LiTlPo [P4/nmm, #129] by ML-r2SCAN+rVV10 -> effective mass of a hole (m*_h) 0.4 m_0
KSbO3/KTaO3 on a (001) SrHf0.5Ti0.5O3 substrate by an ML model of a dielectric-dependent hybrid with spin–orbit coupling (remark: this method failed a lab check) -> conduction-band offset (KTaO3 minus KSbO3) 2.5 eV
a-In7Ge26Si32Te35 (at.%) by ML-r2SCAN with HSE06's shift (remark: a learned potential made the glass; this method failed a lab check) -> estimated optical gap E_opt from Tauc extrapolation 0.6 eV
BP (001)–ZrIr3 interface by ML-DFT-r2SCAN -> interface energy per unit area 1.3 J/m2
a-SiO2/(Bi,Ca)O_x/a-HfO2 (Bi:Ca = 75:25 in the interlayer) by ML-DFT-r2SCAN (remark: a learned potential made the glass; this method failed a lab check; the HfO2 is largely crystalline) -> V_th shift -0.81 V
NaSbN2 [R-3m, #166] by ML-r2SCAN+rVV10 -> electron band mass 0.3 m_0
AlIn2CuRh2Au [P4/mmm], (210) surface by ML-DFT-r2SCAN -> work function 4.5 eV
Ra2AcWO6 [Fm-3m, #225] by ML-DFT-HSE06 -> estimated bandgap 1.0 eV
a-CaO–Al2O3–La2O3 (71 mol% CaO, 26.5 mol% Al2O3, 2.6 mol% La2O3) by ML-r2SCAN+rVV10 (remark: a learned potential made the glass) -> tensile modulus 86 GPa
ZnSe (001)–Zr2Ni interface by ML-DFT-r2SCAN -> interface energy per unit area -0.4 J/m2
Co2In2SnGe [R3m, #160] by ML-DFT-PBEsol -> modulus of rigidity 35 GPa
Gd6NbTcO14 [P-1] by ML-DFT-HSE06 -> estimated bandgap 1.9 eV
Zn0.875Mg0.125O/Ga0.6875Al0.3125N on a (0001) GaN substrate by ML-HSE06 with spin–orbit coupling (remark: this method failed a lab check) -> conduction-band offset (Al0.3125Ga0.6875N minus Mg0.125Zn0.875O) 0.6 eV
two-layer Ta2SnS7 by ML-r2SCAN+rVV10 (remark: this method failed a lab check) -> ideal work of separation 0.29 J/m2
Zn2GeS2 [C2, #5], temperature: 300 by ML-DFT-r2SCAN -> r2SCAN-BTE orientationally averaged lattice thermal conductivity at 300 K in the isotopically pure limit 13 W/(m·K)
Na7AgSi8O8N8 [P1, #1] by ML-r2SCAN+rVV10 -> effective mass of a hole (m*_h) 5 m_0
NiIr [Pm-3m, #221], (310) face by ML-DFT-r2SCAN -> specific surface energy 2.6 J/m2
aluminum chromate (Al2Cr3O12) [R-3, #148] by ML-DFT-r2SCAN -> estimated bandgap 2.6 eV
two-layer In2Te3 by ML-r2SCAN+rVV10 (remark: this method failed a lab check) -> ideal work of separation 0.26 J/m2
a-Ga22Sb25Te53 (at.%) by ML-DFT-HSE06 (remark: a learned potential made the glass) -> estimated band gap excluding tail states 1.4 eV
antimony(III) oxyfluoride (SbOF) [P2_1/m, #11] by ML-DFT-HSE06 -> estimated bandgap 4.2 eV
Zn2Sc3SbS8 [R-3m, #166] by ML-DFT-HSE06 -> estimated bandgap 1.2 eV
CeGa6CoSi5Ni15 [R-3m] by ML-DFT-PBEsol -> K_0 180 GPa
Pd6RuNb2 [P-62m, #189], (10-10) face by ML-DFT-r2SCAN -> work function 4.7 eV
SrWNiP2 [I4/mmm, #139], (101) face by an ML model of the study of adsorption in HSE06 (starting from r2SCAN's structures) -> ΔE_H* (HSE06) -0.7 eV
Sm4SbTe2Li [P2/m, #10] by ML-r2SCAN+rVV10 -> unscreened plasma frequency 3.1 eV
BeCaSi2P4 [I-4, #82], (100) face by ML-DFT-r2SCAN -> ionization potential 4.9 eV
YAgGe2Te4 [R3m, #160] by ML-r2SCAN+rVV10 -> E_f -0.5 eV per atom
NaGdGe38Se8S32 [P1] by ML-DFT-HSE06 -> estimated bandgap 1.6 eV
Al2MoBO6 [Pnma] by ML-r2SCAN+U (remark: without LO-TO splitting) -> highest optical phonon frequency at Γ 1067 cm⁻¹
Al0.75In0.25As/CdSe0.25S0.75 on a (110) AlAs0.875Sb0.125 substrate by ML-HSE06 with spin–orbit coupling (remark: this method failed a lab check) -> conduction-band offset (CdS0.75Se0.25 minus In0.25Al0.75As) -0.9 eV
Hf5Fe4Ru [P4/mmm, #123], (203) face by ML-DFT-r2SCAN -> work function 4.0 eV